Surrogate-model predictions

formula  functional  remark  ideal work of separation (W_sep) [J m⁻²]
TiAl-terminated Ti3AlN(001) with a Ce(001) overlayer  estimated r2SCAN+rVV10  this method has passed no lab check, and failed one on pairs that react  2.37